Estimated by a model fitted to DFT

[ML-DFT-r2SCAN] germanium dioxide in #136, Br diffusing interstitially, rutile, q=-1: migration barrier = 0.45 eV
[surrogate DFT-r2SCAN] boron arsenide in #216, C diffusing interstitially, zinc-blende, q=+2: migration barrier = 1.21 eV
[ML-DFT-r2SCAN] ZrO2 in P21/c, Mo migration by the interstitial mechanism, monoclinic, charge +3: migration barrier = 2.44 eV
[estimated DFT-r2SCAN] cadmium telluride in #216, Sb diffusing interstitially, zinc-blende, q=-1: migration barrier = 0.71 eV
[ML-DFT-r2SCAN] silicon carbide in #216, vacancy-mediated Mo diffusion on the Si sublattice, 3C, q=-2: migration barrier = 4.2 eV
[surrogate DFT-r2SCAN] TaN in P-6m2, Sc migration by the vacancy mechanism, WC-type, on Ta's site, paired with a vacancy of Ta: migration barrier = 3.57 eV
[ML-DFT-r2SCAN] aluminum nitride in #186, Mn diffusing interstitially, wurtzite, q=+3: migration barrier = 2.04 eV
[ML-predicted DFT-r2SCAN] IGZO in #10, W diffusing interstitially, ordered crystalline, q=+2: migration barrier = 1.18 eV